Surrogate-model predictions

film of AlB2-type ThNi2 (0001) on MAX-phase V2GaC (0001) by surrogate r2SCAN+rVV10 => interface separation energy 5.15 J/m2
film of hcp Os (0001) on cubic InSb (111)A by surrogate r2SCAN+rVV10 (remark: this method failed a lab check: work of separation) => interface separation energy 2.39 J/m2